## Ba4SiP4 [P43]
ML-DFT-HSE06 results
electronic permittivity: 7.5

## ε-Co [P4_132], isolated Ga impurity
ML-DFT-r2SCAN results
heat of solution from its element: -0.5 eV

## Au(111) [Fm-3m] contact on SrGeTeO6(0001) [P312]
ML-r2SCAN+rVV10 with HSE06 band edges results
remark: this method failed a lab check
electron barrier: 3.6 eV

## Mg2NiMoO6 [P2/m]
ML-r2SCAN+U+rVV10, with HSE06's ε∞ results
static dielectric constant: 20

## Ga3PdY [I4mm]
ML-DFT-r2SCAN results
plasma frequency: 5.5 eV

## amorphous FeSiPH (atomic ratio Fe:Si:P:H = 18:28:31:23, density 1.733 g/cm³)
ML-DFT-r2SCAN results
remark: a learned potential made the glass
static dielectric constant: 11

## Mg5TeSe3S [P1], (001) surface
ML-DFT-r2SCAN results
ionization energy: 6.2 eV

## Hf16Zn15Li17 [Cmm2]
ML-DFT-r2SCAN results
estimated band gap: 0.0 eV

## amorphous CoNiB (atomic ratio Co:Ni:B = 56:31:13)
ML-DFT-r2SCAN results
remark: a learned potential made the glass
density: 8.6 g/cm³

## monolayer antimonene on an Ag(110) electrode
ML-r2SCAN+rVV10 results
unrelaxed work of separation: 0.9 J/m²

## Ir6Ag5Sr3 [P4_1]
ML-DFT-r2SCAN results
plasma frequency: 2.2 eV

## InP/MgS interface on ZnSe(110)
ML-HSE06 with spin–orbit coupling results
remark: this method failed a lab check
hole barrier from the first layer into the second: 2.3 eV

## Co8Ti4Sr2RaGe18 [P-4m2]
ML-DFT-r2SCAN results
formation energy: -0.3 eV per atom

## Hf4Ge3Si [P2_1/m], Ge vacancy (V_Ge) diffusion, path: the easiest
ML-r2SCAN on a learned potential's paths results
migration barrier: 0.8 eV

## monolayer SnO on a V(110) electrode
ML-r2SCAN+rVV10 results
unrelaxed work of separation: 1.8 J/m²

## Ti3Ca6Si4C [Pnma]
ML-DFT-r2SCAN results
bulk modulus: 57 GPa

## monolayer InSe on Hf(0001)
ML-r2SCAN+rVV10 with HSE06 band edges results
remark: this method failed a lab check
electron barrier: 1.0 eV

## monolayer α-In2Se3 (octahedral In down) on a Ni(111) electrode
ML-r2SCAN+rVV10 with HSE06 band edges results
remark: this method failed a lab check
electron barrier: -0.3 eV

## PtPdCr3N [P2_13], (110) surface
ML-DFT-r2SCAN results
work function: 4.2 eV

## OsSb2(010) [Pnnm] on CsN3(112) [I4/mcm]
ML-r2SCAN+rVV10 with HSE06 band edges results
valence offset (film less substrate): 1.8 eV

## ZrNpRb2O6 [Fm-3m], Rb self-interstitial, in the growth that favours it most
ML-r2SCAN with HSE06 band edges results
remark: further charges may be stable
formation energy with Fermi level in mid gap: 4.9 eV

## CuLi2Br4 [C2/m], (112) surface, from the bulk band edges
ML-DFT-HSE06 results
ionization energy: 7.4 eV

## monolayer MoS2 channel with an a-Sb0.6Ge0.4O2.3 dielectric
ML-r2SCAN with hybrid band edges results
remark: a learned potential made the glass; this method failed a lab check
electron barrier: -0.5 eV

## amorphous Si22.7La9.2Y6.5O46.1N15.4
an ML model of a learned potential results
density: 4.2 g/cm³